Estimates for ideal, clean interfaces

formula, theory, remark, ideal work of separation [J/m2]
cubic BeSe(110) with a cubic TaIr₃(100) overlayer, ML-estimated r²SCAN+rVV10, this method failed a lab check: work of separation, 2.08
cubic ThSe(100) with a cubic Cu(100) overlayer, ML-estimated r²SCAN+rVV10, -, 1.72
In(101) on NaCl(001) (rock salt structure), ML-estimated r²SCAN+rVV10, this method failed a lab check: a work of adhesion's change between two substrates, 0.27
TiSi₂(021) (Cmcm) with a tetragonal NbIr(100) overlayer, ML-estimated r²SCAN+rVV10, -, 4.48
hexagonal WC(112̄0) with a cubic Al(111) overlayer, ML-estimated r²SCAN+rVV10, -, 3.95
R-3m Bi(0001) on Fm-3m AgBr(100), ML-estimated r²SCAN+rVV10, this method failed a lab check: work of separation, 0.51
Pnnm RuSb2(110) on F-43m ZrCoBi(110), ML-estimated r²SCAN+rVV10, -, 1.87
tetragonal ZrSiO₄(110) with a tetragonal TiAl(110) overlayer, ML-estimated r²SCAN+rVV10, this method failed a lab check: work of separation, 1.3
Cd(0001) on top of Al-terminated Ta₂AlC(0001), ML-estimated r²SCAN+rVV10, "this method has passed no lab check, and failed one on pairs that react", 1.75
cubic HoMg(100) with a cubic Nb₃Te(111) overlayer, ML-estimated r²SCAN+rVV10, -, 2.91
monoclinic BiVO₄(010) with a hexagonal LaCu₂(0001) overlayer, ML-estimated r²SCAN+rVV10, this method failed a lab check: work of separation, 2.4
Fm-3m CsH(110) on I4mm BaSrTi2O6(100) [perovskite (110)], ML-estimated r²SCAN+rVV10, -, 0.89
monoclinic Zn₂V₂O₇(110) with a hexagonal Ti₂InN(0001) overlayer, ML-estimated r²SCAN+rVV10, this method failed a lab check: work of separation, 4.49
cubic LaPd₃(100) with an orthorhombic Nb₂C(201) overlayer, ML-estimated r²SCAN+rVV10, -, 4.1
Pm-3n Nb3Te(100) on Fd-3m Si(100), ML-estimated r²SCAN+rVV10, this method failed a lab check: work of separation, 3.39
Fm-3m Cs2PbCl6(100) on Pa-3 MgTe2(100), ML-estimated r²SCAN+rVV10, -, 0.18
R-3m Ba3As2O8(0001) on Fd-3m ZnGa2O4(111), ML-estimated r²SCAN+rVV10, -, 1.89
cubic C(111) with a hexagonal CuS(0001) overlayer, ML-estimated r²SCAN+rVV10, this method failed a lab check: work of separation, 2.66
hexagonal YGa₂(112̄0) with a cubic Nb₃Ge(111) overlayer, ML-estimated r²SCAN+rVV10, -, 3.29
Sc(0001) on top of Nb-terminated NbB₂(0001), ML-estimated r²SCAN+rVV10, "this method has passed no lab check, and failed one on pairs that react", 4.05
Cmcm TiSi2(010) on Fm-3m Cu(110), ML-estimated r²SCAN+rVV10, -, 3.64
hexagonal MoS₂(0001) with a cubic Ag(110) overlayer, ML-estimated r²SCAN+rVV10, this method failed a lab check: work of separation, 0.84
F-43m GaAs(111)B on Pnnm OsP2(010), ML-estimated r²SCAN+rVV10, -, 1.52
P63/mmc Ti(0001) on Fm-3m LaP(100), ML-estimated r²SCAN+rVV10, this method failed a lab check: work of separation, 2.43
cubic LaRh₂(100) with a cubic YZn(100) overlayer, ML-estimated r²SCAN+rVV10, -, 3.46
orthorhombic IrSi(010) with a tetragonal MnPt(110) overlayer, ML-estimated r²SCAN+rVV10, -, 3.57
P6/mmm NbB2(10-11) on P63/mmc V2AlC(0001), ML-estimated r²SCAN+rVV10, -, 4.59
cubic PrMg₂(111) with a cubic Co(111) overlayer, ML-estimated r²SCAN+rVV10, -, 3.11
Fm-3m Pd(100) on P63/mmc Sr(10-11), ML-estimated r²SCAN+rVV10, -, 2.83
rhombohedral CuCrO₂(11̄02) with a cubic TiN(100) overlayer, ML-estimated r²SCAN+rVV10, this method failed a lab check: work of separation, 2.12
trigonal Sc₂C(0001) with a hexagonal ZrNi₃(0001) overlayer, ML-estimated r²SCAN+rVV10, -, 3.35
F-43m GaAs(110) on Pbam Bi2Al4O9(010), ML-estimated r²SCAN+rVV10, -, 0.5